Surrogate-model predictions

crystal	symmetry	system	method	remark	result
β-Ga2O3	-	Ti_Ga-Ti_Ga complex	ML-HSE06	-	stabilization energy of the pair in Ti_Ga(0) + Ti_Ga(0) → Ti_Ga–Ti_Ga(0) 0 eV
bulk hexagonal BN	-	nearest-neighbor pair of Zr in place of one B atom and a C_B substitution	surrogate HSE06	-	fixed-charge binding energy (q = -2) 1.3 eV
Al2O3	C2/m	Bi migration by the interstitial mechanism, θ-phase, charge +3	ML-predicted r2SCAN	-	activation energy for migration 1.59 eV
monoclinic HfO2	P21/c	Sc at a site normally held by Hf paired with Be substituting for Hf at nearest-neighbour distance	ML-estimated HSE06	shallow levels aren't counted	transition level above valence band (-1/-3) 1.81 eV
monoclinic ZrO2	-	La occupying one Zr site and substitutional Ag on the Zr site on neighbouring sites	estimated HSE06	shallow levels aren't counted	+1/0 level, VBM-referenced 0.4 eV
quartz-type GeO2	-	0 state of Nb_i	estimated r2SCAN	-	diffusion barrier 1.06 eV
Cu2O	Pn-3m	interstitial Ca diffusion, cuprite, charge +2	surrogate r2SCAN	-	kinetic barrier to long-range diffusion 0.35 eV
zinc-blende GaP	F-43m	substitutional Al on the Ga site immediately neighbouring the K_Ga substitutional defect	surrogate HSE06	-	E_B (neutral) 0.24 eV